Rough figures, taken from calculations and perturbed at random

formula, space group, system, method, remark, result
monoclinic ZrO2, -, interstitially diffusing S [+2], approximate HSE06, -, migration barrier (within the (1 0 0) plane) 2.5 eV
α-Al2O3, -, H interstitial paired with Hf on the Al sublattice at nearest-neighbour distance, approximate HSE06, -, location of ε(0/-1) above the valence band edge 7.23 eV
bixbyite Sc2O3, -, Al atom occupying a Sc site paired with a F_O substitution, approximate HSE06, -, thermodynamic 0/-1 level above the valence band 5.56 eV
baddeleyite-type HfO2, -, Zr atom occupying a Hf site beside La substituting for Hf, approximate HSE06, -, neutral-state association energy -0.78 eV
alpha-quartz SiO2, -, Sn-on-Si substitution immediately neighbouring B at a site normally held by Si, approximate HSE06, the host may rearrange around B_Si–Sn_Si(-3); B_Si–Sn_Si(-3) may not be converged, equilibrium binding energy at the conduction band's bottom 0.21 eV
SnO2, P42/mnm, "ruthenium migration by the interstitial mechanism, rutile, charge +2", approximate r2SCAN, "At the highest saddle the closed shell isn't the lowest electronic state; If the spin changes on the way, to 2 unpaired electrons, the barrier in r2SCAN could be as low as 1.88 eV", kinetic barrier to long-range diffusion (in all three dimensions) 2.49 eV
Si-I, -, B on Si's site next to B on Si's site, approximate HSE06, -, neutral complex dissociation energy -0.52 eV
4H-silicon carbide, No. 186, complex formed by Ga on the Si site and vanadium on the Si site, approximate HSE06, -, binding energy (positive if they attract) (Ga_Si(-1) + vanadium_Si(+1) → Ga_Si–vanadium_Si(0)) 0.74 eV
bulk hexagonal BN, -, nearest-neighbor pair of the N vacancy and a Mg_B substitution, approximate HSE06, -, pair binding energy (Mg_B(-1) + v_N(+1) → Mg_B–v_N(0)) 4.49 eV
wurtzite GaN, P63mc, B at a site normally held by Ga paired with a single As atom replacing N at nearest-neighbour distance, approximate HSE06, -, binding energy (positive if they attract) (As_N(0) + B_Ga(0) → As_N–B_Ga(0)) 1.04 eV
bixbyite In2O3, -, complex of a vacancy on the O sublattice and a single N atom replacing O at nearest-neighbour separation, approximate HSE06, the host may rearrange around N_O–v_O(+4), pair binding energy (N_O(+2) + v_O(+2) → N_O–v_O(+4)) -0.77 eV
YF3, -, "interstitial Ag atom carrying total charge 0, orthorhombic, unpaired electrons: 1", approximate r2SCAN, -, migration barrier (along [0 1 0]) 0.68 eV
zinc-blende GaAs, F-43m, O substituting for As and the Cu_Ga substitutional defect on neighbouring sites, approximate HSE06, -, 0/-1 level relative to the VBM 0.22 eV
zinc-blende SiGe, F-43m, "As_Si-V_Ge pair, an ordered alloy", approximate HSE06, As_Si–v_Ge(-1) can rearrange into a lower defect; v_Ge(-2) can rearrange into a lower defect, energy gain upon As_Si(+1) + v_Ge(-2) → As_Si–v_Ge(-1) 2.18 eV
zinc-blende InP, -, Cd on In's site next to Zn on In's site, approximate HSE06, Cd_In–Zn_In(-1) may not be converged, thermodynamic charge transition level (-1/-2) from the valence band 0.45 eV
HfZrO4, Pc, "complex of substitutional La on the Zr sublattice and N on the O site, an ordered alloy", approximate HSE06, the host may rearrange around La_Zr–N_O(+6); La_Zr–N_O(+6) may not be converged; the host may rearrange around La_Zr(+1); the host may rearrange around N_O(+5); N_O(+5) may not be converged, association energy for La_Zr(+1) + N_O(+5) → La_Zr–N_O(+6) 1.74 eV
rock-salt MgO, -, Ga on Mg's site next to a vacancy of Mg, approximate HSE06, -, ε(-1/-3) − E_V 6.17 eV
fcc Ir, -, vacancy-assisted Nb on Ir sites (with V_Ir), approximate r2SCAN, -, long-range migration barrier (in all three dimensions) 2.51 eV
beta-Ga2O3, C2/m, N on O's site, approximate HSE06, -, +2/+1 thermodynamic level (from VBM) 1.04 eV
hexagonal La2O3, -, single Zr atom replacing La and one H atom in an interstitial position on neighbouring sites, approximate HSE06, -, CBM-referenced depth of ε(+2/0) 2.32 eV
wurtzite AlN, P63mc, complex of B at an Al site and Li in place of one Al atom, approximate HSE06, the host may rearrange around B_Al–Li_Al(+2), binding energy (positive if they attract) (B_Al(+1) + Li_Al(+1) → B_Al–Li_Al(+2)) 0.46 eV
bixbyite Y2O3, -, Ca on Y's site next to a vacancy of Y, approximate HSE06, Ca_Y–v_Y(-4) may not be converged, transition level above valence band (-3/-4) 2.45 eV
zinc-blende CdTe, -, Ag_Cd-V_Cd complex, approximate HSE06, Ag_Cd–v_Cd can rearrange into a lower defect, binding energy for Ag_Cd(-1) + v_Cd(-1) → Ag_Cd–v_Cd(-2) 0.08 eV
wurtzite ZnO, -, N on O's site next to N on O's site, approximate HSE06, -, +2/-1 level relative to the VBM 1.43 eV